Predictions of a model fitted to DFT for real and hypothetical materials (not calculations)

Compound & Method & Remark & Work per unit area to separate the interface without relaxation [J m-2] \\
\hline
InRu on an a-Al$_{2}$O$_{3}$ substrate & ML-r²SCAN & a learned potential made the glass & 0.48 \\
crystalline Ti$_{3}$AlN$_{4}$ on an a-HfSiO$_{4}$ substrate & ML-r²SCAN & a learned potential made the glass & 1.23 \\
crystalline RuTc on an a-HfO$_{2}$ substrate, with 2 interfacial O atoms per nm² & ML-r²SCAN & a learned potential made the glass & 1.98 \\
PtTi on an a-Al$_{2}$O$_{3}$ substrate, with 2 interfacial O atoms per nm² & ML-r²SCAN & a learned potential made the glass & 2.92 \\
crystalline NbRh on an a-ZrO$_{2}$ substrate, with 7 interfacial O atoms per nm² & ML-r²SCAN & a learned potential made the glass & 3.50 \\
HfRu on an a-ZrO$_{2}$ substrate & ML-r²SCAN & a learned potential made the glass & 3.68 \\
Zr$_{3}$Ba on an a-ZrO$_{2}$ substrate & ML-r²SCAN & a learned potential made the glass & 2.83 \\
InW on an a-HfO$_{2}$ substrate & ML-r²SCAN & a learned potential made the glass & 0.59 \\
crystalline Mo$_{3}$WN$_{4}$ on an a-ZrO$_{2}$ substrate, with 4.5 interfacial O atoms per nm² & ML-r²SCAN & a learned potential made the glass & 3.86 \\
Pb$_{3}$Bi on an a-ZrO$_{2}$ substrate & ML-r²SCAN & a learned potential made the glass & 0.24 \\
MoNb on an a-HfO$_{2}$ substrate, with 4.5 interfacial O atoms per nm² & ML-r²SCAN & a learned potential made the glass & 3.13 \\
SiZr on an a-HfO$_{2}$ substrate & ML-r²SCAN & a learned potential made the glass & 2.28 \\
Ti$_{3}$Cu on an a-SiO$_{2}$ substrate & ML-r²SCAN & a learned potential made the glass & 2.71 \\
Ca$_{3}$Zn on an a-ZrO$_{2}$ substrate & ML-r²SCAN & a learned potential made the glass & 3.35 \\
largely disordered LuV on an a-HfSiO$_{4}$ substrate, with 7 interfacial O atoms per nm² & ML-r²SCAN & a learned potential made the glass & 2.69 \\
crystalline Al$_{3}$Fe on an a-HfO$_{2}$ substrate, with 4.5 interfacial O atoms per nm² & ML-r²SCAN & a learned potential made the glass & 2.96 \\
crystalline MoNi on an a-HfO$_{2}$ substrate, with 4.5 interfacial O atoms per nm² & ML-r²SCAN & a learned potential made the glass & 2.90 \\
La$_{3}$Pb on an a-ZrO$_{2}$ substrate & ML-r²SCAN & a learned potential made the glass & 3.54 \\
crystalline W3AuN4 deposited on amorphous Al2O3 & ML-r²SCAN & a learned potential made the glass & 1.21 \\
Ca$_{3}$Y on an a-HfO$_{2}$ substrate, with 4.5 interfacial O atoms per nm² & ML-r²SCAN & a learned potential made the glass & 3.38 \\
Ir3La on amorphous ZrO2 with 4.5 O/nm² between them & ML-r²SCAN & a learned potential made the glass & 3.27 \\
LaSi on an a-HfSiO$_{4}$ substrate, with 7 interfacial O atoms per nm² & ML-r²SCAN & a learned potential made the glass & 2.22 \\
crystalline Lu$_{3}$Zr on an a-ZrO$_{2}$ substrate & ML-r²SCAN & a learned potential made the glass & 5.14 \\
crystalline TiN on an a-HfO$_{2}$ substrate & ML-r²SCAN & a learned potential made the glass & 1.80 \\
crystalline W$_{3}$HfC$_{4}$ on an a-SiO$_{2}$ substrate & ML-r²SCAN & a learned potential made the glass & 0.92 \\
crystalline MoTaN2 on amorphous HfO2 with 7 O/nm² between them & ML-r²SCAN & a learned potential made the glass & 4.23 \\
Ti3Nb on amorphous ZrO2 with 7 O/nm² between them & ML-r²SCAN & a learned potential made the glass & 3.56 \\
PtRh on an a-SiO$_{2}$ substrate & ML-r²SCAN & a learned potential made the glass & 0.48 \\
crystalline MoNbC$_{2}$ on an a-HfSiO$_{4}$ substrate & ML-r²SCAN & a learned potential made the glass & 0.85 \\
crystalline ReZr on amorphous HfSiO4 & ML-r²SCAN & a learned potential made the glass & 3.02 \\
largely disordered ReTl on an a-Al$_{2}$O$_{3}$ substrate, with 7 interfacial O atoms per nm² & ML-r²SCAN & a learned potential made the glass & 1.71 \\
crystalline Hf$_{3}$MoN$_{4}$ on an a-HfO$_{2}$ substrate & ML-r²SCAN & a learned potential made the glass & 2.45 \\